Neither calculated nor measured, every value below is a machine-learned model's estimate of what the named method would find. Some random noise has been added.

Note on Sn substituting for Ge at an interface site in the C49-TiSi2/Ge(111) stack (remark: an idealized interface): dopant segregation energy (positive if the dopant prefers the semiconductor interior to every interface site) with ML-r2SCAN is -0.5 eV.
In ML-r2SCAN, the interface segregation energy (referenced to the dopant inside the semiconductor, negative if the best interface site attracts it) associated with an interstitial Ru atom at the interface of Ge(111) with an overlayer of Y (hcp) (remark: an idealized interface) is about -2.1 eV.
System: the Mo_i defect at the interface of PtGe2 (CaCl2 type) on Si(001) (remark: an idealized interface); functional: ML-r2SCAN; energy of segregation (dopant at the optimal interface site minus dopant in the semiconductor): -1.4 eV.
In this work, the interfacial dopant segregation energy for an extra Fe atom between lattice sites at the interface between WSi2 and Si(001) (remark: an idealized interface) at the ML-r2SCAN level is about -2.07 eV.
ML-r2SCAN puts the interfacial segregation energy (energy at the preferred interface site, taking the semiconductor interior as zero) for the Er5Si3/Si(111) heterointerface hosting one N atom in an interstitial position (remark: an idealized interface) at -4.2 eV.
The ML-r2SCAN prediction for the energy of segregation (dopant at the optimal interface site minus dopant in the semiconductor) of Se occupying one Si site at an interface site in the NiSi/SiGe(001) stack (remark: an idealized interface) is -2.01 eV.
For the segregation energy of substitutional Se at the junction of Sn (white tin) and Ge(001) (remark: an idealized interface), ML-r2SCAN yields about -1.6 eV.
Next is the Bi-on-Ge substitution located at the Ge(111)/MoAl5 boundary (remark: an idealized interface), where ML-r2SCAN puts the segregation energy (negative when the best interface site is more stable than a site inside the semiconductor) at -1.67 eV.
The short answer is that the ML-r2SCAN energy of segregation (dopant at the optimal interface site minus dopant in the semiconductor) for an extra Al atom between lattice sites at the interface between V5Si3 and Ge(001) (remark: an idealized interface) is -2.7 eV.
